Note: every value here is a machine-learned estimate of the named method's result; none was calculated or measured. Some random noise has been added.

Estimated HSE06 predicts the binding energy (cost of moving the two defects far apart, all species neutral) for the Hf_i defect directly beside the F_C substitutional defect in 4H-SiC to be 3.36 eV.
Estimated pair binding strength (energy by which the neutral pair lies below its separate neutral constituents) for a single Co atom replacing Ge in the first coordination shell of Mn at a site normally held by Si in SiGe (F-43m) (estimated HSE06): 1.0 eV.
Entry for the Pt(111)/andalusite-type Al2SiO5(001) stack with an amount of O equivalent to 0.18 ML between the layers (remark: this method failed a lab check: a work of adhesion's change between two substrates): estimated r2SCAN+rVV10 relaxed separation energy per unit area = 0.9 J/m2.
The estimated r2SCAN+rVV10 value of the relaxed separation work for Cu(111) on β-gallia-type Ga2O3(100) with O at 11.4 atoms per nm² trapped beneath the film (remark: this method failed a lab check: a work of adhesion's change between two substrates) is 0.8 J/m².
This section concerns the nearest-neighbour pair of a single O atom replacing Te and Bi occupying one Te site in CdTe, whose binding energy (cost of moving the two defects far apart, all species neutral) in estimated HSE06 is about 0.44 eV.
In this work, the pairing energy (isolated neutral defects minus neutral pair, positive if bound) for a pair of adjacent defects in monolayer WS2 comprising a single C atom replacing S and Si at a site normally held by S at the estimated HSE06 level is 1.55 eV.
The estimated HSE06 number for the pairing energy (isolated neutral defects minus neutral pair, positive if bound) of one vanadium atom in an interstitial position adjacent to N occupying one Ge site in germanium is 3.4 eV.
Note that the estimated r2SCAN best-site segregation energy for the S interstitial at the interface between PdGa (relaxed from COD 8103055) and Si(001) (remark: an idealized interface) is -2.1 eV.
